compound & symmetry & system & method & result \\
\hline
HfSnMo$_5$WC$_3$ & Cc & (010) face & ML-r²SCAN & E$_{ad}$ of F using r²SCAN -2.14 eV \\
AuMo$_3$Te$_3$ & P6$_3$/m & (10$\bar{1}$0) face & ML-RPBE & hydrogen adsorption energy calculated with the RPBE functional 0.53 eV \\